Values estimated by a neural network for possibly hypothetical materials (not calculations):

* Cd6Fe2Sb2WO17 (P-1, No. 2): ML-r2SCAN+U shifted to the HSE06 gap α_dir(589 nm) 0.0 per μm
* Sr4Si3AgIr21Pd (P-6m2, No. 187): ML-r²SCAN vF,rms 2.63 ×10⁵ m/s
* Ca5Pb2Al (I4/mcm, No. 140): ML-r²SCAN crystal binding energy relative to isolated atoms 2.91 eV atom⁻¹
* Sc3Zr (Imm2): ML-r²SCAN elastic stiffness constant C33 121 GPa
* SrMg11Ni11Ag9 (Pmmm, No. 47): ML-r²SCAN spectral extent of optical hyperbolicity 0.000 eV
* La14Th21Cu6Ni9 (P31m, No. 157): ML-r²SCAN L* (CIELAB colour) 85.5
* ScZr2Mn2 (Cmcm, No. 63): ML-r²SCAN R at λ = 550 nm 52.5 %
* Zr3Ni3Sb4 (I-43d, No. 220), at 300 kelvin: ML-r2SCAN+rVV10 percentage contribution of tunneling to thermal conductivity 7.9
* CaLaCuI (P321, No. 150): ML-r²SCAN wavelength of the dip in reflectivity 460 nm
* K2ZrSeO6 (Fm-3m, No. 225): ML-r2SCAN shifted to the HSE06 gap Abbe value 29.5
* SmRhAl (Pnma, No. 62): ML-r²SCAN interband imaginary permittivity ε″ at 1 eV 38.3
* Ni4RhGa (P-1): ML-r²SCAN plasma frequency along the direction where it is lowest 3.43 eV